# Values estimated by a neural network (not calculations)

crystal  symmetry  method  ionization energy [eV]
(121)-oriented FrCsZrS₃ surface  Pbca, No. 61  ML-r²SCAN  4.44
(110)-oriented Hg₃ZnS₄ surface  Pmn2₁, No. 31  ML-r2SCAN+rVV10  5.86
(100)-oriented Tl₂PdBr₄ surface  P4/mmm, No. 123  ML-r2SCAN+rVV10  5.29
(201̄)-oriented NiFe₂O₄ surface  Cm, No. 8  ML-r2SCAN+U+rVV10  5.75